Surrogate-model predictions

We ran ML-estimated HSE06 on interstitial Co next to interstitial Li in silicon (remark: shallow levels aren't counted) and found that its +2/+1 level, VBM-referenced is 0.68 eV.
When As at a site normally held by Si paired with one Fe atom in place of a host Si atom at nearest-neighbour distance in α-quartz SiO2 is calculated with ML-HSE06, the equilibrium binding energy at the valence band's top is -0.69 eV.
We ran estimated HSE06 on Zr on Al's site next to interstitial Co in α-Al2O3 and found that its complex binding energy for total charge +4 is -1.14 eV.
We ran ML-HSE06 on a complex of Cu at an interstitial site and a single Cu interstitial at nearest-neighbour separation in monoclinic HfO2 (remark: shallow levels aren't counted) and found that its (0/-2) level measured from the valence band maximum is 5.13 eV.
When a complex of substitutional Si on the Zr site and Re at a site normally held by Zr at nearest-neighbour separation in baddeleyite (ZrO2) is calculated with ML-predicted HSE06, the energy lowering upon pairing, Re_Zr(-1) + Si_Zr(-2) → Re_Zr–Si_Zr(-3) is -0.09 eV.
When Fe on Ga's site next to Mn on Ga's site in wurtzite GaN is calculated with ML-HSE06 (remark: shallow levels aren't counted), the (0/-1) level measured from the valence band maximum is 1.59 eV.
We ran ML-estimated HSE06 on In on Hf's site next to Sb on Hf's site in HfZrO4 (Pc) (an ordered alloy) (remark: shallow levels aren't counted) and found that its thermodynamic +1/0 level above the valence band is 0.51 eV.
When a complex of Ga in place of one C atom and interstitial F in 4H-SiC is calculated with ML-HSE06 (remark: shallow levels aren't counted), the (0/-1) level measured from the valence band maximum is 1.53 eV.
We ran estimated HSE06 on Hf on Ga's site next to interstitial C in beta-Ga2O3 (C2/m) and found that its charge-conserving binding energy for Hf_Ga(+1) + C_i(0) → Hf_Ga–C_i(+1) is 0.21 eV.
We ran ML-estimated r2SCAN on interstitial Ge atoms with charge 0 in InP (F-43m) (zinc-blende) and found that its rate-limiting migration barrier is 0.8 eV.
When mobile interstitial H with charge +1 in LaAlO3 (rhombohedral) is calculated with ML-HSE06, the kinetic barrier to long-range diffusion is 0.48 eV.
We ran surrogate HSE06 on a C atom occupying a Sb site next to W in place of one Ga atom in zinc-blende GaSb and found that its E_B (neutral) is 0.92 eV.
When a nearest-neighbor pair of interstitial carbon and substitutional barium on the carbon sublattice in C (Fd-3m) is calculated with surrogate HSE06 (remark: shallow levels aren't counted), the transition level above valence band (-1/-2) is 4.33 eV.
We ran ML-HSE06 on one F atom in place of a host As atom with substitutional S on the As site as its nearest neighbour in zinc-blende GaAs (F-43m) (remark: shallow levels aren't counted) and found that its transition level above valence band (+1/-1) is 1.03 eV.